Task: estimate the ML-r²SCAN result for tantalum niobium oxide (TaNbO5) [P21/c, monoclinic] (300 K).
Answer: lattice thermal conductivity κ_pure of isotopically pure material 4.9 W/(m K)